Ba₄O₉Sb₂ [P6₃/m] by ML-r2SCAN meta-GGA → ε_s 14.8